Compound, Functional, Remark, n-SBH [eV]
PtIn2/InGaP2(001), ML-r²SCAN with HSE06 band edges, this method failed a lab check, 1.0